Estimates, from a fitted model

Columns: ML-estimated mean atomic volume [Å³]; ML-estimated modulus of compression [GPa]
Fe2Gd2SrO7 = 12.5 160
Ba2Zr6BF17 = 14.8 62
PtLiRb2F5 (P4/mbm) = 15.9 36.3
LaSiCuO = 17.3 106
BiYAsO (P4/nmm) = 22 69
MnNa4O4 = 13.3 61
Nd2BaH4O6 = 11.9 65
AgTl2ICl6 = 29 18.5